Estimates, from a fitted model

Columns: ML-estimated fundamental band gap [eV]; ML-estimated static dielectric constant; ML-estimated highest Raman-active frequency [meV]
SmYNa0.3O2.92, 5.3 21.8 79.5
AgAl0.9Ga0.1Te2, 2.1 9.2 39.9
NaY0.4Sn0.6Se2, 1.7 20.3 26.1
Mn2Nd3K3Ge3Se14, 1.8 12.8 36.5
Al2Zn0.08Cd0.92Se4, 3.1 8.6 46.6
BaNa2SnSe0.5S3.5, 2.9 10.8 46.1
AgErS2, 2.5 14.6 36.0
MnErCr3O6, 2.3 13.0 85.6